At the ML-r2SCAN level, WPd2Cu in Cm shows a reflectivity for light of wavelength 450 nm of 57.0 %.
At the ML-r2SCAN level, Mn4C2OTl in R-3m shows a single-crystal elastic constant C33 of 215 GPa.
According to ML-r2SCAN+rVV10 shifted to the HSE06 gap, C10H14Te5 in P-1 has a direct absorption edge (α = 10 μm⁻¹) of 2.03 eV.
At the ML-r2SCAN level, Nb7Al5 in C2/m shows a T_Debye of 426 K.
At the ML-r2SCAN+rVV10 and r2SCAN level, NaTmCaTe3 in Cmcm shows a ΣI_IR of 1272 km/mol.
According to ML-r2SCAN+U+rVV10, Ga2H9CoNO7P2 in P-1 has a single-crystal elastic constant C33 of 69 GPa.
According to ML-r2SCAN, YPd4Ga3 in R-3m has a luminous transmittance of a 10 nm thick film of 42.4 %.
According to ML-r2SCAN, K2Pt(GeN)6 in P-31m has a zero-point energy correction of 60.8 meV/atom.
According to ML-r2SCAN+rVV10, Cs6BSb3 in P21/m has an average sound velocity of 1.46 km/s.
At the ML-r2SCAN level, Sr2HfTa3O7 in I4mm shows an ε_2 at 0.75 eV excluding the intraband (Drude) term of 2.96.
According to ML-r2SCAN, Y2ZrAl4Sn2Sb2Pt3 in R3 has a bulk modulus −V(∂P/∂V) of 104 GPa.
According to ML-HSE06+SOC, the cadmium telluride/In0.125Al0.1875Ga0.6875Sb heterojunction, pseudomorphic on GaSb(001) has a predicted band gap of CdTe of 1.14 eV.
At the ML-r2SCAN+rVV10 level, PdIn2Se4 in Imma shows a minimum plasma frequency of 0.80 eV.
According to ML-HSE06, RbCdSbCl6 in P312 has a predicted minimum direct energy gap of 4.41 eV.
At the ML-r2SCAN level, Sc2CP in P63/mmc shows a D(E_F) of 0.252 per eV per atom.
According to ML-r2SCAN+rVV10, Y6BiP2Se3 in C2/m has a D(E_F) of 0.328 per eV per atom.
At the ML-r2SCAN shifted to the HSE06 gap level, SrCaSc2O5 in Cmm2 shows a direct absorption edge (α = 10 μm⁻¹) of 5.92 eV.
At the ML-r2SCAN level, Ta5GePd2 in I4/mcm shows a DOS at E_F of 0.75 per eV per atom.
According to ML-r2SCAN+U, MnBiO4 in Cm has an E_form (SOC) of -1.37 eV/atom.
According to ML-r2SCAN, Al4Y6O15 in R3 has a valence-band Fröhlich constant of 6.8.
According to ML-r2SCAN, ZnGeAsP in I212121 (at a temperature of 300 K) has a phonon frequency at which cumulative κ_lat reaches 90% of the total of 98 1/cm.
According to ML-r2SCAN+rVV10, Tl2Y2PaS6 in C2/m has a DOS-weighted average phonon frequency ω_av of 159 1/cm.
According to ML-r2SCAN, NiPd3Si2 in Imma has a v_t of 2.63 km/s.
At the ML-r2SCAN+U level, Mg7O8 in Cmmm shows a magnetic moment per atom of 0.000 μ_B/atom.